Estimates for ideal, clean interfaces

ML-predicted r2SCAN+rVV10 gives HfTe2 (0001) deposited on Hf2Ge (112) a work of separation per unit area of 1.2 J m-2.
ML-predicted r2SCAN+rVV10 gives R-3m Bi(01-12) on Pnma NiSi(011) a work of separation per unit area of 1.33 J m-2.
ML-predicted r2SCAN+rVV10 gives NdOBr (001) deposited on TiNiSn (110) a work of separation per unit area of 0.46 J m-2.
ML-predicted r2SCAN+rVV10 gives Pd3B (110) deposited on MgCu2 (100) a work of separation per unit area of 3.38 J m-2.